Estimates for ideal, clean interfaces

Cu3Au(100) (Pm-3m) deposited on PbCl2(001) (Pnma) | ML-predicted r²SCAN+rVV10 (remark: this method failed a lab check: work of separation) | work of separation 0.82 J/m²
RuAl(111) (Pm-3m) deposited on Nb3Ge(111) (Pm-3n) | ML-predicted r²SCAN+rVV10 | work of separation 6.26 J/m²
Y(0001)/rock salt-structured TaN(001) stack | ML-predicted r²SCAN+rVV10 (remark: this method has passed no lab check, and failed one on pairs that react) | work of separation 2.73 J/m²
Rh(111) on Ta2C(01−12) (anti-CdI2 structure) | ML-predicted r²SCAN+rVV10 (remark: this method has passed no lab check, and failed one on pairs that react) | work of separation 4.78 J/m²
BaPd(010) (Cmcm) deposited on GaSe(0001) (P-6m2) | ML-predicted r²SCAN+rVV10 (remark: this method failed a lab check: work of separation) | work of separation 0.6 J/m²
YSi(010) (Cmcm) deposited on Cu3NbS4(110) (P-43m) | ML-predicted r²SCAN+rVV10 (remark: this method failed a lab check: work of separation) | work of separation 1.45 J/m²
P63/mmc Mg(0001) on Fm-3m CeO2(111) | ML-predicted r²SCAN+rVV10 (remark: this method failed a lab check: work of separation) | work of separation 1.6 J/m²
VRh3(111) (Pm-3m) deposited on CoGa(111) (Pm-3m) | ML-predicted r²SCAN+rVV10 | work of separation 4.41 J/m²
PtTe(0001) (R-3m) deposited on MgCu2(100) (Fd-3m) | ML-predicted r²SCAN+rVV10 | work of separation 1.34 J/m²
Sc3InN(110) (Pm-3m) deposited on CuAu(110) (P4/mmm) | ML-predicted r²SCAN+rVV10 | work of separation 2.75 J/m²
Pt(001) on Ta-ended Ta2AlC(0001) (211 MAX structure) | ML-predicted r²SCAN+rVV10 (remark: this method has passed no lab check, and failed one on pairs that react) | work of separation 6.72 J/m²
Cu(100) (Fm-3m) deposited on Ba2PCl(10-14) (R-3m) | ML-predicted r²SCAN+rVV10 (remark: this method failed a lab check: work of separation) | work of separation 1.3 J/m²
Cu2SiSe3(010) (Cc) deposited on La3TaO7(001) (Cmcm) | ML-predicted r²SCAN+rVV10 | work of separation 1.37 J/m²
BeF2(10-11) (P3_121) deposited on Li2AgSb(110) (F-43m) | ML-predicted r²SCAN+rVV10 | work of separation 1.07 J/m²
P-6m2 TaN(10-10) on Imma BaPbO3(121) | ML-predicted r²SCAN+rVV10 (remark: this method failed a lab check: work of separation) | work of separation 2.23 J/m²
Ir(100) (Fm-3m) deposited on Mo2C(111) (Pbcn) | ML-predicted r²SCAN+rVV10 | work of separation 5.27 J/m²
Fm-3m YH2(111) on Cmcm Hf3AlN(010) | ML-predicted r²SCAN+rVV10 | work of separation 2.31 J/m²
La(0001) (P6_3/mmc) deposited on LiC(011) (Immm) | ML-predicted r²SCAN+rVV10 (remark: this method failed a lab check: work of separation) | work of separation 1.11 J/m²
Au(110) (Fm-3m) deposited on CoGe2(111) (Cmce) | ML-predicted r²SCAN+rVV10 | work of separation 2.26 J/m²
AgMg(110)/Hf-terminated SrHfO3(101) stack | ML-predicted r²SCAN+rVV10 (remark: this method failed a lab check: a work of adhesion's change between two substrates) | work of separation 1.13 J/m²
Pm-3m ThTe(111) on I4122 CdAs2(110) | ML-predicted r²SCAN+rVV10 (remark: this method failed a lab check: work of separation) | work of separation 1.99 J/m²
ZrTe3(10-1) (P2_1/m) deposited on RhSi(110) (P2_13) | ML-predicted r²SCAN+rVV10 | work of separation 1.09 J/m²
SrMg2N2(10-11) (P-3m1) deposited on GaF3(01-12) (R-3c) | ML-predicted r²SCAN+rVV10 | work of separation 0.81 J/m²
Ca3Ti2O7(100) (Cmc2_1) deposited on AlP(100) (F-43m) | ML-predicted r²SCAN+rVV10 | work of separation 1.77 J/m²
Mo(100) (Im-3m) deposited on ZrSi(010) (Cmcm) | ML-predicted r²SCAN+rVV10 | work of separation 4.22 J/m²
Hf3Ge2(111) (P4/mbm) deposited on Zn(0001) (P6_3/mmc) | ML-predicted r²SCAN+rVV10 | work of separation 2.68 J/m²
LaPd3(110) (Pm-3m) deposited on CsAu(110) (Pm-3m) | ML-predicted r²SCAN+rVV10 (remark: this method failed a lab check: work of separation) | work of separation 1.51 J/m²
Pd(110) (Fm-3m) deposited on MoB(001) (I4_1/amd) | ML-predicted r²SCAN+rVV10 | work of separation 4.11 J/m²
Sr(111) on TaB(111) (CrB structure) | ML-predicted r²SCAN+rVV10 (remark: this method has passed no lab check, and failed one on pairs that react) | work of separation 2.07 J/m²
SiO2(100) (P4_12_12) deposited on BaGeF6(10-10) (R-3m) | ML-predicted r²SCAN+rVV10 | work of separation 1.39 J/m²
FeAl6(001) (Cmcm) deposited on MgB2(10-10) (P6/mmm) | ML-predicted r²SCAN+rVV10 | work of separation 3.41 J/m²
AuZn(100) (Pm-3m) deposited on Ag3Sn(021) (Pmmn) | ML-predicted r²SCAN+rVV10 | work of separation 2.12 J/m²